These calculated values have been blurred a little, so none is exact

Within approximate HSE06, Ti at a site normally held by Hf directly beside Mg on the Hf sublattice in ferroelectric orthorhombic HfO2 (remark: Mg_Hf–Ti_Hf(-4) may not be converged) is found to have a CBM-referenced depth of ε(-3/-4) of 0.59 eV.

Within approximate HSE06, a complex of substitutional tin on the gallium sublattice and zinc substituting for gallium in β-Ga2O3 is found to have a depth of the +1/0 level below the CBM of 3.22 eV.

Within approximate HSE06, the C_Ga-C_N pair in wurtzite GaN [P63mc] (remark: the host may rearrange around C_Ga–C_N(+3)) is found to have a E_C − ε(+3/+1) of 2.62 eV.

A nearest-neighbor pair of an Y_Ti substitution and an aluminum atom occupying a titanium site in anatase TiO2 [I41/amd] was studied in approximate HSE06, where its energy of the 0/-2 transition below the conduction band bottom equals 2.29 eV.

A nearest-neighbor pair of Ti substituting for Al and Be substituting for Al in wurtzite AlN was studied in approximate HSE06, where its ε(-1/-2) measured down from the conduction band edge equals 0.45 eV.

The As_Si substitutional defect adjacent to the Si vacancy in 4H-SiC was studied in approximate HSE06 (remark: As_Si–v_Si can rearrange into a lower defect), where its distance of the -1/-2 level below the conduction band equals 1.37 eV.